# Estimates from a network trained on simulations for materials that may not exist (not first-principles results)

At the ML-DFT-r2SCAN level, F6 Hf1 Hg1 Tl1 in P3̄1c, trigonal shows a density of states effective mass of holes of 4.1 m_0.